Rough figures, taken from calculations and perturbed at random

* monoclinic HfO2, N_O-H_i complex: approximate HSE06 (remark: the host may rearrange around N_O–H_i(+5); N_O–H_i(+5) may not be converged) +5/+2 level, VBM-referenced 0.95 eV